Estimated by a model fitted to DFT

With estimated r²SCAN+rVV10, we obtain for Pm-3m HoHg(100) on R-3c LaAlO3(10-14) (remark: this method failed a lab check: work of separation) an interface separation energy of 2.22 J/m2.
Calculations on tetragonal Pt₂Si(101)/orthorhombic Fe₃Al₂Si₄(010) with estimated r²SCAN+rVV10 yield an interface separation energy of 2.91 J/m2.
Calculations on monoclinic MoO₂(100)/tetragonal W₅Si₃(101) with estimated r²SCAN+rVV10 yield an interface separation energy of 2.41 J/m2.
With estimated r²SCAN+rVV10, we obtain for cubic LaPd₃(110)/cubic Na(111) an interface separation energy of 1.71 J/m2.
With estimated r²SCAN+rVV10, we obtain for P6/mmm La10Si8O3(10-10) on Fm-3m Al(111) an interface separation energy of 1.72 J/m2.
Calculations on hexagonal ScB₂(112̄0)/tetragonal Sn(110) with estimated r²SCAN+rVV10 yield an interface separation energy of 2.21 J/m2.
With estimated r²SCAN+rVV10, we obtain for hexagonal Ti₃Se₄(101̄0)/hexagonal V₂GaC(0001) an interface separation energy of 2.66 J/m2.
With estimated r²SCAN+rVV10, we obtain for rhombohedral Sb(0001)/orthorhombic V₂B₃(111) an interface separation energy of 1.13 J/m2.
With estimated r²SCAN+rVV10, we obtain for P6/mmm SrPd5(10-10) on R-3m Ti5Al2C3(0001) an interface separation energy of 5.05 J/m2.
Calculations on tetragonal Mo₂N(001)/trigonal CaO₂H₂(0001) with estimated r²SCAN+rVV10 (remark: this method failed a lab check: work of separation) yield an interface separation energy of 0.74 J/m2.
Calculations on orthorhombic Pd₇Se₄(110)/rhombohedral MoS₂(0001) with estimated r²SCAN+rVV10 (remark: this method failed a lab check: work of separation) yield an interface separation energy of 0.71 J/m2.
Calculations on cubic Rb₂S(111)/cubic CaTe(100) with estimated r²SCAN+rVV10 yield an interface separation energy of 0.22 J/m2.